Ni₃Sb₂Se₂ [C2/m, #12]
functional: ML-r²SCAN
Poisson coefficient: 0.31

Y₃TiGa₁₄Cu₆Rh₅ [I4̄m2, #119]
functional: ML-r²SCAN
imaginary part of the dielectric constant due to interband transitions at 1.5 eV: 28